Compound & Space group & Theory & Remark & Maximum zone-center phonon frequency (no LO-TO splitting) [cm⁻¹] \\
\hline
ZnAs$_2$Cl$_2$ & P$\bar{3}$m1 & ML-r2SCAN+rVV10 & without LO-TO splitting & 313 \\
ordered Mg$_{0.25}$Zn$_{0.75}$Sc$_2$MnO$_6$ & P4mm & ML-r2SCAN+U & without LO-TO splitting & 739 \\
spinel Co$_3$O$_4$ & - & ML-r2SCAN+U & without LO-TO splitting & 705 \\
Ag3TiSe6 & R3 & ML-DFT-r2SCAN & without LO-TO splitting & 248 \\
BaSrCu$_2$S$_3$ & C2/m & ML-r2SCAN+rVV10 & without LO-TO splitting & 300 \\
Ag$_2$ZnSiO$_4$ & I$\bar{4}$ & ML-r2SCAN+rVV10 & without LO-TO splitting & 887 \\
BaCoV$_2$O$_8$ & P$\bar{3}$ & ML-r2SCAN+U & without LO-TO splitting & 942 \\
MnTe2O6 & C2/c & ML-r2SCAN+U & without LO-TO splitting & 780 \\
MgBeHfO$_4$ & Pnma & ML-DFT-r2SCAN & without LO-TO splitting & 907 \\
Rh$_4$GeAl & P4/mmm & ML-DFT-r2SCAN & without LO-TO splitting & 322 \\
FrAgI$_2$ & P2$_1$ & ML-r2SCAN+rVV10 & without LO-TO splitting & 133 \\
ordered AgAlS$_{1.5}$Se$_{0.5}$ & C2 & ML-r2SCAN+rVV10 & without LO-TO splitting & 445 \\
ordered InAs$_{0.6}$P$_{0.4}$ & Imm2 & ML-r2SCAN+rVV10 & without LO-TO splitting & 320 \\
PdNi$_2$ & Immm & ML-DFT-r2SCAN & without LO-TO splitting & 247 \\
Zr$_6$ON & R32 & ML-r2SCAN+U & without LO-TO splitting & 499 \\
AgRh$_2$P$_3$ & P2$_1$/c & ML-DFT-r2SCAN & without LO-TO splitting & 458 \\
ZrCuGa$_5$ & P4/mmm & ML-DFT-r2SCAN & without LO-TO splitting & 239 \\
LiV$_4$O$_{10}$ & P$\bar{1}$ & ML-r2SCAN+U & without LO-TO splitting & 1018 \\
ordered Zr$_{0.5}$Ti$_{1.5}$Mn & P4/mmm & ML-DFT-r2SCAN & without LO-TO splitting & 283 \\
Zr$_2$H$_6$N$_4$NaO$_4$P & C2/c & ML-r2SCAN+rVV10 & without LO-TO splitting & 3417 \\
Cs2IrO3 & P321 & ML-DFT-HSE06 & without LO-TO splitting & 789 \\
Na7AlV7WO26 & P-1 & ML-DFT-r2SCAN & without LO-TO splitting & 988 \\
CaY$_2$Se$_4$ & Cm & ML-r2SCAN+rVV10 & without LO-TO splitting & 236 \\
MnTc$_3$ & P$\bar{6}$m2 & ML-DFT-r2SCAN & without LO-TO splitting & 262 \\